Output of a DFT surrogate for real and hypothetical materials (not first-principles results):

TaVMn₄ (space group Immm) by ML-DFT-r2SCAN → interband ε2 at 1.25 eV 36.9
Li₉MoN₅ (space group P1̄) by ML-r2SCAN+SOC → energy separation of the spin-split valence bands 0.00 meV
BaIn2Sn8 (space group C2/m) by ML-DFT-r2SCAN → resistivity–mean free path product (ρλ) 20.5 ×10⁻¹⁶ Ω m²
Sr₂V₃W₄O₁₈ (space group Pnma) by ML-r2SCAN+U+rVV10 → total magnetic moment per atom 0.039 μB/atom
PbY2ZrO6 (space group C2) by ML-DFT-r2SCAN → bulk-to-shear modulus ratio 2.33
Zr₂Pd (space group I4/mmm) by ML-DFT-r2SCAN → bulk-to-shear modulus ratio 2.58
Zr₁₁MoN₁₆ (space group P2) by ML-r2SCANh → maximum local moment m_max 0.91 Bohr magnetons
PbV4O9 (space group P2/c), at 300 K by ML-r2SCAN+U → phonon thermal conductivity parallel to c 2.59 W m⁻¹ K⁻¹
Cs2BiMoO4(PO4) (space group Ibca) by ML-DFT-r2SCAN → energy separation between the two lowest conduction bands 0.01 eV
Hf3Co2Pd (space group P4/mmm) by ML-DFT-r2SCAN → atomization energy per atom with SOC 5.74 eV atom⁻¹
PtCu6Ir (space group P4/mmm) by ML-DFT-r2SCAN → 11 component of the elastic stiffness tensor in Voigt notation 240 GPa
YOsSi (space group Pnma) by ML-DFT-r2SCAN → estimated Eg (with SOC) 0.00 eV
ZrF₄ (space group I4/mmm) by ML-r2SCAN+SOC → spin splitting of the conduction band 0.0 meV
Y₂Mg₄NiPtRh₄ (space group Cmc2₁) by ML-DFT-r2SCAN → optical reflectivity R at 550 nm 56.8 %
ZrCuO₂ (space group R3̄m), T = 300 K by ML-DFT-r2SCAN → CV per unit volume 2.34 MJ/(m³ K)
Ti5AlSc2 (space group I4/mcm) by ML-DFT-r2SCAN → 66 component of the elastic stiffness tensor in Voigt notation 50.0 GPa
Au (111)/rhombohedral perovskite-structured LaAlO₃ (101̄4) stack by ML-r2SCAN+rVV10 → separation between the metal and substrate slabs 2.24 Å
La8TiVCoRh5 (space group Cm) by ML-DFT-r2SCAN → optical reflectivity R at 650 nm 55.4 %
In (001) on top of Cu₂SiSe₃ (010) by ML-r2SCAN+rVV10 with HSE06 band edges (remark: this method failed a lab check) → hole Schottky barrier 0.74 eV
Sr₁₅Si₃As₁₆ (space group I4₁/a), tin dopant on an arsenic site by ML-DFT-HSE06 (remark: further charges may be stable) → (1+/0) level's depth below the conduction band minimum 1.06 eV
Ca₃Ta₄Ge₄ (space group Immm) by ML-DFT-r2SCAN → optical reflectivity R at 633 nm 47.2 %
La2Au5Ge3 (space group Ibam) by ML-DFT-r2SCAN → atomization energy per atom 4.30 eV atom⁻¹
Sr₂ZnSb₂ (space group P2₁/c) by ML-DFT-HSE06 → estimated min. direct gap (incl. SOC) 1.01 eV
La₂Co₃Sn₄Pd₉ (space group P3̄m1) by ML-DFT-r2SCAN → hydrostatic bulk modulus 113 GPa